Surrogate-model predictions

* zinc-blende InP, Ga on P's site next to Se on P's site: ML-estimated HSE06 binding energy for Ga_P(0) + Se_P(+1) → Ga_P–Se_P(+1) 0.17 eV
* rock-salt MgO, As on the O sublattice immediately neighbouring a single Mg atom replacing O: ML-predicted HSE06 binding energy (positive if they attract) (As_O(-1) + Mg_O(0) → As_O–Mg_O(-1)) 1.83 eV
* bulk 2H-MoS2, nearest-neighbour configuration of Ge on the Mo sublattice and the P_Mo substitutional defect: ML-HSE06 binding energy (positive if they attract) (Fermi level at the conduction band's bottom) -0.59 eV
* crystalline InGaZnO4, with Ga and Zn ordered in rows, complex of Na substituting for Zn and P at a Zn site: ML-predicted HSE06 defect-pair binding energy for Na_Zn(-1) + P_Zn(+3) → Na_Zn–P_Zn(+2) 1.28 eV